Estimates for ideal, clean interfaces

## I4/mmm WSi2(110) grown on Fm-3m Al(110)
ML-predicted r2SCAN+rVV10 results
ideal work of separation: 2.64 J/m^2